| formula | theory | n-type SBH [eV] |
|---|---|---|
| NiAl(110) on InTaO4(010) (wolframite structure) | ML-r²SCAN+rVV10 with HSE06 band edges | 1.46 |
| Ga(010) on CaMoO4(001) | ML-r²SCAN+rVV10 with HSE06 band edges | 0.53 |
| Cu3Au(111) on SrHfO3(001) | ML-r²SCAN+rVV10 with HSE06 band edges | 2.31 |
| Pd(001) on Hf-terminated SrHfO3(101) | ML-r²SCAN+rVV10 with HSE06 band edges | 3.25 |